| Compound | Symmetry | System | Method | Remark | Result |
|---|---|---|---|---|---|
| BeZnSn2As4 | I-4 | Sb on Sn's site, in the growth that favours it most | ML-r2SCAN with HSE06 band edges | further charges may be stable | energy of defect formation with the Fermi level at the gap centre 0.77 eV |
| NaVO2F2 | P2_1, no. 4 | S atom occupying a F lattice site (S_F), optimal growth conditions for forming the defect | ML-r2SCAN with HSE06 band edges | further charges may be stable | energy of defect formation with the Fermi level at the gap centre 1.79 eV |
| Cu2ZnSiTe4 | I-42m, no. 121 | vanadium atom occupying a Cu lattice site, optimal growth conditions for forming the defect | ML-r2SCAN+rVV10 with HSE06 band edges | further charges may be stable | energy of defect formation with the Fermi level at the gap centre 2.01 eV |
| Y2Mo3O12 | Pba2, no. 32 | Pd atom occupying an Y lattice site (PdY), optimal growth conditions for forming the defect | ML-r2SCAN with HSE06 band edges | further charges may be stable | energy of defect formation with the Fermi level at the gap centre 2.01 eV |
| In2Ti2O7 | C2/m | Mg on In's site, in the growth that favours it most | ML-r2SCAN with HSE06 band edges | further charges may be stable | energy of defect formation with the Fermi level at the gap centre 0.71 eV |
| ordered BeTe0.6Se0.4 | I-4m2, no. 119 | P atom occupying a Te lattice site (PTe), optimal growth conditions for forming the defect | ML-r2SCAN with HSE06 band edges | further charges may be stable | energy of defect formation with the Fermi level at the gap centre 0.09 eV |
| RbAsS6 | Pmn2_1, no. 31 | Rb-on-As antisite (RbAs), optimal growth conditions for forming the defect | ML-r2SCAN+rVV10 with HSE06 band edges | further charges may be stable | energy of defect formation with the Fermi level at the gap centre 2.04 eV |
| MgTlAs2N2O10 | P21/c | interstitial O, in the growth that favours it most | ML-r2SCAN+rVV10 with HSE06 band edges | further charges may be stable | energy of defect formation with the Fermi level at the gap centre 2.16 eV |
| Hf3GeO8 | I-42m, no. 121 | Al atom occupying a Ge lattice site (AlGe), optimal growth conditions for forming the defect | ML-r2SCAN with HSE06 band edges | further charges may be stable | energy of defect formation with the Fermi level at the gap centre -0.47 eV |
| MgBe8P6 | P2/m, no. 10 | P-on-Be antisite (PBe), optimal growth conditions for forming the defect | ML-r2SCAN with HSE06 band edges | further charges may be stable | energy of defect formation with the Fermi level at the gap centre 2.34 eV |
| GdB3O6 | Ibam, no. 72 | interstitial H (H_i), optimal growth conditions for forming the defect | ML-r2SCAN with HSE06 band edges | further charges may be stable | energy of defect formation with the Fermi level at the gap centre 1.81 eV |
| ZrOSe | P2_13, no. 198 | Nb atom occupying a Zr lattice site (NbZr) | an ML model of the study of a defect (r2SCAN, against HSE06's band edges) | further charges may be stable | E_f(defect) at E_F = (E_V + E_C)/2 for the most favorable chemical potentials 1.25 eV |
| NASICON-type RbTi2(PO4)3 | - | Ba atom occupying a Rb lattice site (BaRb) | an ML model of the study of a defect (r2SCAN, against HSE06's band edges) | further charges may be stable | E_f(defect) at E_F = (E_V + E_C)/2 for the most favorable chemical potentials -0.90 eV |
| TlTiS2F | P2_1/m, no. 11 | interstitial Ni (Ni_i), optimal growth conditions for forming the defect | ML-r2SCAN with HSE06 band edges | further charges may be stable | energy of defect formation with the Fermi level at the gap centre 0.52 eV |
| Rb2WS4 | C2/m, no. 12 | interstitial Na (Na_i), optimal growth conditions for forming the defect | ML-r2SCAN with HSE06 band edges | further charges may be stable | energy of defect formation with the Fermi level at the gap centre 0.45 eV |
| Ba2AlNbO6 | R-3m, no. 166 | interstitial H (H_i) | an ML model of the study of a defect (r2SCAN, against HSE06's band edges) | further charges may be stable | E_f(defect) at E_F = (E_V + E_C)/2 for the most favorable chemical potentials 0.58 eV |
| SrInFeCuO5 | Ima2, no. 46 | In interstitial (In_i), optimal growth conditions for forming the defect | ML-r2SCAN with HSE06 band edges | further charges may be stable | energy of defect formation with the Fermi level at the gap centre 3.08 eV |
| BiSnTaO6 | P-31c, no. 163 | Bi-site vacancy (VBi), optimal growth conditions for forming the defect | ML-r2SCAN with HSE06 band edges | further charges may be stable | energy of defect formation with the Fermi level at the gap centre 1.42 eV |
| InNbO4 | P2/c, no. 13 | Mg atom occupying an In lattice site (MgIn), optimal growth conditions for forming the defect | ML-r2SCAN with HSE06 band edges | further charges may be stable | energy of defect formation with the Fermi level at the gap centre 0.24 eV |
| BaMgSn2Se6 | P212121 | Ba vacancy, in the growth that favours it most | ML-r2SCAN with HSE06 band edges | further charges may be stable | energy of defect formation with the Fermi level at the gap centre 1.21 eV |
| YTaO4 | P2/c | Mg on Y's site | an ML model of the study of a defect (r2SCAN, against HSE06's band edges, with one trapped carrier's self-interaction removed) | further charges may be stable | E_f(defect) at E_F = (E_V + E_C)/2 for the most favorable chemical potentials 0.52 eV |
| Ba8AgTeP6 | C2/m, no. 12 | O atom occupying a P lattice site (OP), optimal growth conditions for forming the defect | ML-r2SCAN+rVV10 with HSE06 band edges | further charges may be stable | energy of defect formation with the Fermi level at the gap centre 1.76 eV |
| ZnBeSi2N4 | I-4, no. 82 | vanadium atom occupying a Zn lattice site, optimal growth conditions for forming the defect | ML-r2SCAN with HSE06 band edges | further charges may be stable | energy of defect formation with the Fermi level at the gap centre 1.19 eV |
| zinc-blende MgS | - | Pr atom occupying a Mg lattice site (PrMg), optimal growth conditions for forming the defect | ML-r2SCAN with HSE06 band edges | further charges may be stable | energy of defect formation with the Fermi level at the gap centre 0.59 eV |
| ordered Ga0.5Al0.5F3 | R-3, no. 148 | Nd atom occupying a Ga lattice site (NdGa), optimal growth conditions for forming the defect | ML-r2SCAN with HSE06 band edges | further charges may be stable | energy of defect formation with the Fermi level at the gap centre 2.07 eV |
| tetragonal Sr2MgMoO6 | - | interstitial H (H_i), optimal growth conditions for forming the defect | ML-r2SCAN with HSE06 band edges | further charges may be stable | energy of defect formation with the Fermi level at the gap centre 0.01 eV |
| Rb2YNpSe4 | P2/m, no. 10 | interstitial O (O_i) | an ML model of the study of a defect (r2SCAN, against HSE06's band edges) | further charges may be stable | E_f(defect) at E_F = (E_V + E_C)/2 for the most favorable chemical potentials 1.50 eV |
| CuOCl | Pnma, no. 62 | interstitial H (H_i), optimal growth conditions for forming the defect | ML-r2SCAN+rVV10 with HSE06 band edges | further charges may be stable | energy of defect formation with the Fermi level at the gap centre 0.27 eV |
| CuInS2 | I-42d, no. 122 | Co atom occupying an In lattice site (CoIn) | an ML model of the study of a defect (r2SCAN, against HSE06's band edges) | further charges may be stable | E_f(defect) at E_F = (E_V + E_C)/2 for the most favorable chemical potentials 0.27 eV |
| Zn3LuAlO6 | R3m | Li on Zn's site, in the growth that favours it most | ML-r2SCAN with HSE06 band edges | further charges may be stable | energy of defect formation with the Fermi level at the gap centre 0.49 eV |
| GaN | F-43m, no. 216 | interstitial H (H_i), optimal growth conditions for forming the defect | ML-r2SCAN with HSE06 band edges | further charges may be stable | energy of defect formation with the Fermi level at the gap centre 1.75 eV |
| SrGaNbO5 | C2/c, no. 15 | Ga-site vacancy (VGa), optimal growth conditions for forming the defect | ML-r2SCAN with HSE06 band edges | further charges may be stable | energy of defect formation with the Fermi level at the gap centre 3.07 eV |